Estimates for ideal, clean interfaces

formula & functional & remark & work of separation per unit area [J/m²] \\
\hline
Pm-3m NdCd(100) on Fm-3m HfN(100) & surrogate r2SCAN+rVV10 & - & 1.78 \\
Hf3Ge2(110) on CsAu(110) & surrogate r2SCAN+rVV10 & this method failed a lab check: work of separation & 1.77 \\
Ag(110) on Co2MnGe(100) & surrogate r2SCAN+rVV10 & - & 2.93 \\
Cu15Si4(100) on NdSe(100) & surrogate r2SCAN+rVV10 & - & 1.83 \\
Mg(10-11) on TaIr3(110) & surrogate r2SCAN+rVV10 & - & 3.94 \\
hexagonal Co(0001) on Al4CO4(110) & surrogate r2SCAN+rVV10 & this method failed a lab check: work of separation & 0.86 \\
AgInO2(01-12) on Bi2MgO6(110) & surrogate r2SCAN+rVV10 & - & 1.68 \\
TiAlN2(001) [rock salt (100)] on Cd(10-11) & surrogate r2SCAN+rVV10 & - & 1.22 \\
ZrB12(100) on TlAlF4(001) & surrogate r2SCAN+rVV10 & this method failed a lab check: work of separation & 0.53 \\
Pd4S(110) on HfB2(11-20) & surrogate r2SCAN+rVV10 & - & 4.73 \\
Fm-3m Ir2P(100) on Pnma HfSi(001) & surrogate r2SCAN+rVV10 & - & 5.11 \\
InAs(110) on RbTbS2(10-14) & surrogate r2SCAN+rVV10 & - & 0.47 \\